According to ML-r²SCAN+rVV10, a neutral Cs vacancy in CsH2I3 [Cmcm] (Cs-rich) has a defect formation energy of 4.85 eV.
At the ML-DFT-PBEsol level, Ti11Cr7PC17 (211) [Imm2] shows a surface energy γ of 2.35 J m-2.
According to an ML model of a dielectric-dependent hybrid+SOC, the SrZr0.75Hf0.25O3/YLuO3 interface, pseudomorphic on Y0.5Bi0.5LuO3(001) (remark: this method failed a lab check) has a conduction band offset of YLuO3 with respect to SrZr0.75Hf0.25O3 of 1.18 eV.
At the ML-r²SCAN+rVV10 level, single-layer MoTe2 on a Bi(01-12) electrode shows a work of adhesion W_adh for rigid separation of 0.36 J m-2.